Surrogate-model predictions for materials that may not exist (not first-principles results)

At the ML-r2SCAN level, Ba2Sr2CrSbO8 [P2, #3] (remark: without LO-TO splitting) shows a highest Γ-point phonon frequency of 732 cm^-1.
According to ML-r2SCAN, Fe2Co4Ir9Pd9 [Pca21, #29] has an intrinsic resistivity at 300 K of 35.2 μΩ·cm.
According to ML-r2SCAN, a Ni3Si/amorphous ZrO2 gate stack (remark: a learned potential made the glass; this method failed a lab check) has an effective workfunction Φ_eff of 4.27 eV.
According to ML-r2SCAN+U and HSE06, potassium tetrafluoroferrate(III) [Cmcm, #63] has a static relative permittivity of 7.7.
According to an ML model of a dielectric-dependent hybrid+SOC, CaTiO3/KTa0.75Nb0.25O3 on KTaO3(001) (remark: this method failed a lab check) has a barrier height for holes going from CaTiO3 to KTa0.75Nb0.25O3 of 0.18 eV.
According to ML-r2SCANh, InAlO2 [P63/mmc] (remark: without LO-TO splitting) has a highest Γ-point phonon frequency of 739 cm^-1.
At the ML-r2SCAN level, LiCdZn2F8 [C2/m, #12] shows an E_form of -2.39 eV/atom.
At the ML-r2SCAN level, Pr3Tl5Ni3Ge18Pd6 [Ima2] shows an E_form of -0.33 eV/atom.
At the ML-r2SCAN+rVV10 with HSE06 band edges level, a CoSn (10-10)/hexagonal CdSe (0001)A stack (remark: this method failed a lab check) shows a φBn of 0.13 eV.
At the ML-HSE06 level, GaRh3O6 [R3, #146] shows a static relative permittivity of 12.5.
According to ML-r2SCAN, GdRu2B2 [I4/mmm, #139] has a free-carrier plasma frequency of 4.09 eV.
According to ML-r2SCAN, a Ta3Ir/amorphous HfO2 gate stack (remark: a learned potential made the glass) has a work of adhesion Wad for rigid separation of 3.43 J m⁻².
According to ML-r2SCAN+rVV10, glassy Al2O3–SiO2–Ta2O5–GeO2 (44.4 mol% Al2O3, 43.6 mol% SiO2, 6 mol% Ta2O5, 6 mol% GeO2) (remark: a learned potential made the glass) has an E_form of -3.03 eV/atom.
At the ML-r2SCAN level, the (001) surface of Sc4Cd2Ga3 [I4/mmm, #139] shows a surface energy γ of 0.89 J m⁻².
According to ML-r2SCAN, the (0001) surface of barium nickel tantalate [P-3m1, #164] (from the bulk band edges) has an ionization potential of 4.50 eV.
According to ML-r2SCAN, the (111) surface of CoAl2Ge [I4/mmm, #139] has a surface energy γ of 0.95 J m⁻².